Learned estimates of DFT results for known or invented materials.

compound & theory & valence offset (film less substrate) [eV] \\
\hline
orthorhombic CaNb$_2$O$_4$(100)/monoclinic bismuth scandate (010) interface & ML-r2SCAN+rVV10 with HSE06 band edges & 2.99 \\
tetragonal BST50(110) [perovskite (100)]/cubic barium zirconate (100) interface & ML-r2SCAN+rVV10 with HSE06 band edges & 0.31 \\
cubic cadmium telluride (110)/cubic cadmium telluride (100) interface & ML-r2SCAN+rVV10 with HSE06 band edges & 0.02 \\
Fm-3m NaCl(100) on R-3c Al2O3(01-12), fit 2 & ML-r2SCAN+rVV10 with HSE06 band edges & -0.36 \\
monoclinic bismuth tetratitanate (100)/cubic ruthenium disulfide (100) interface & ML-r2SCAN+rVV10 with HSE06 band edges & -1.19 \\
Fm-3m CaF2(111) on Fd-3m Lu2Sn2O7(110) & ML-r2SCAN+rVV10 with HSE06 band edges & -2.58 \\
cubic copper niobium selenide (110)/rhombohedral SrNiF$_6$(11$\bar{2}$0) interface & ML-r2SCAN+rVV10 with HSE06 band edges & 2.93 \\
orthorhombic lanthanum indate (001)/cubic cesium lead chloride (110) interface & ML-r2SCAN+rVV10 with HSE06 band edges & -1.69 \\
orthorhombic germanium monosulfide (001)/orthorhombic molybdenum trioxide (100) interface & ML-r2SCAN+rVV10 with HSE06 band edges & 2.68 \\
hexagonal magnesium telluride (11$\bar{2}$0)/orthorhombic bismuth sulfide (100) interface & ML-r2SCAN+rVV10 with HSE06 band edges & 0.56 \\
tetragonal AlInAs$_2$(001) [zincblende (100)]/tetragonal lanthanum fluorosulfide (001) interface & ML-r2SCAN+rVV10 with HSE06 band edges & 2.14 \\
cubic calcium oxide (100)/cubic rubidium sulfide (111) interface & ML-r2SCAN+rVV10 with HSE06 band edges & -0.65 \\